Surrogate-model predictions

surrogate HSE06 run on monoclinic HfO2 (space group P21/c), empty O lattice site paired with a single N atom replacing O at nearest-neighbour distance finished: binding energy (positive if they attract) (between neutral defects) = 2.88 eV